K<sub>3</sub>LuSi<sub>3</sub>O<sub>9</sub> (space group Pmn2<sub>1</sub>); ML-r²SCAN shifted to the HSE06 gap; predicted blueshift of the absorption onset from the bandgap: 0.806 eV
amorphous Ga<sub>2</sub>O<sub>3</sub>-doped Bi<sub>2</sub>O<sub>3</sub> (21 mol% Ga<sub>2</sub>O<sub>3</sub>); ML-r²SCAN+rVV10 (remark: a learned potential made the glass); mean bond length ⟨d⟩: 2.201 angstrom
Fe<sub>9</sub>Cu<sub>10</sub>Ni<sub>6</sub>Pd<sub>15</sub> (space group Pm); ML-r²SCAN; maximum local magnetic moment: 3.29 μB
BaSrYCu<sub>4</sub>O<sub>8</sub> (space group Amm2); ML-r²SCAN; average interband ε₂ between 800 and 2500 nm: 4.3
La<sub>2</sub>Mg<sub>2</sub>Cu<sub>4</sub>B (space group P-4m2); ML-r²SCAN; λ × ρ<sub>0</sub>: 16.8 ×10⁻¹⁶ Ω m²
Ba2InPb (space group Amm2); ML-r²SCAN; Debye velocity: 1.78 km s⁻¹
SrGeHg2 (space group Pmc21); ML-r²SCAN; specific heat at constant volume at 298 K: 0.174 J/g·K
TlGdSiS<sub>4</sub> (space group P6<sub>3</sub>); ML-r²SCAN+rVV10; density ρ: 4.98 g/cm³
TiMnAl<sub>2</sub> (space group Cmcm); ML-r²SCAN; degree of spin polarisation at the Fermi energy: -24 %
Mg<sub>2</sub>AgNb (space group Fm-3m); ML-r²SCAN; imaginary part of the interband dielectric function at 1 eV: 36.2
ZrW2B4 (space group Immm); ML-r²SCAN; imaginary part of the interband dielectric function at 0.75 eV: 50.2
Sr2OS (space group Pnma); ML-r²SCAN; predicted direct gap E<sub>g</sub>^dir: 3.12 eV
Na<sub>5</sub>CaTaP<sub>4</sub> (space group Cc); ML-r²SCAN shifted to the HSE06 gap; limiting efficiency of a 0.5-micrometre-thick solar cell based on the direct absorption spectrum: 15.1 %
Ba<sub>2</sub>Ga<sub>2</sub>(B<sub>2</sub>O<sub>5</sub>)(BO<sub>3</sub>)<sub>2</sub> (space group C2/c), B vacancy, in the growth limit that most favours this defect; ML-r²SCAN with HSE06 band edges (remark: further charges may be stable); defect formation energy at the valence band maximum (q = 0): 4.12 eV
K<sub>2</sub>ZrGa<sub>2</sub>Ag<sub>2</sub>S<sub>7</sub> (space group P-1); ML-r²SCAN shifted to the HSE06 gap; real part of the refractive index for E ∥ c at 589 nm: 2.57
CuFeSeTe (space group P213); ML-r²SCAN; net magnetization: 0.002 T